ML estimates for real and hypothetical materials

Compound & Space group & System & Functional & Result \\
\hline
VO(PO$_{4}$) & #9 & - & ML-DFT (r2SCAN) & effective e$_{33}$ along the optimum direction 1.49 C/m² \\
CuBi3O6 & Ibca & neutral O vacancy & ML-DFT (r2SCAN) & change in total supercell magnetisation on introducing a vacancy 0.005 Bohr magnetons \\
CaSn2F9 & P1 & - & ML-hybrid DFT (HSE06) & electronic polarizability 13.2 Å³ per formula unit \\
YSi$_{2}$ (001) [I4$_{1}$/amd] covered by TiN (100) [Fm-3m] & - & - & ML-r²SCAN+rVV10 & contact potential difference -1.67 eV \\